crystal & space group & method & ionic permittivity \\
\hline
YAg3OCl4 & P4/nmm & ML-DFT (r2SCAN) & 8.2 \\